Within ML-HSE, amorphous Sb48Te52 (remark: a learned potential made the glass) is found to have a predicted gap without tail states of 1.16 eV.
Hf2O3 (Pbca) was studied in ML-r2SCAN+U, where its electron effective mass equals 1.20 electron masses.
Within an ML model of a dielectric-dependent hybrid with spin–orbit coupling, KNbO3/Sr0.5Pb0.5Hf0.5Ti0.5O3, pseudomorphic on K0.5Na0.5Ta0.75Nb0.25O3(001) (remark: this method failed a lab check) is found to have an electron barrier from the first layer into the second of 1.45 eV.
NaScHf2O6 (P21/m) was studied in ML-PBE0, where its electronic permittivity equals 3.65.
I4/mmm Ba3In2O6(001)/Pnma LaLuO3(001) was studied in ML-r2SCAN+rVV10 (remark: this method failed a lab check), where its work of separation equals 1.25 J/m².
La incorporated on the Ca sublattice in CaO (Fm-3m) was studied in ML-r2SCAN with HSE06 band edges (remark: further charges may be stable), where its transition level above valence band (+1/0) equals 5.31 eV.
Zn5In2Te8 (C2) was studied in ML-r2SCAN and r2SCAN+rVV10, where its electronic permittivity equals 8.4.
Cr4Co5(631) surface (I4/mmm) was studied in ML-r²SCAN, where its surface energy equals 2.48 J/m².
a VS2 contact to monolayer BiOI was studied in ML-r2SCAN+rVV10, where its unrelaxed work of separation equals 0.26 J/m².
a-HfGaLaZrOx (Hf:Ga:La:Zr = 34:25:23:18) was studied in ML-r2SCAN+rVV10 (remark: a learned potential made the glass), where its density equals 6.95 g/cm³.
Within ML-r²SCAN, Cd3Se2S (Imm2) is found to have a shear modulus of 16.0 GPa.
a BaSi/ZnS(001) Schottky contact was studied in ML-r2SCAN with HSE06 band edges (remark: this method failed a lab check), where its electron barrier equals 0.75 eV.
Within ML-r2SCANh, ScO(NO3) (Pcca) is found to have a static dielectric constant of 9.0.
Within ML-r2SCAN+U, with HSE06's ε∞, Sr2CaPuO6 (R-3) is found to have a static dielectric constant of 17.6.
InAlAs (25% In)/Al0.6875Ga0.3125As0.875P0.125, pseudomorphic on In0.4375Al0.5625P(001) was studied in ML-HSE06 with spin–orbit coupling (remark: this method failed a lab check), where its hole barrier from the first layer into the second equals 0.12 eV.
ordered Ta2.5Nb0.5Pt (P-4m2) was studied in ML-r²SCAN, where its shear modulus equals 114 GPa.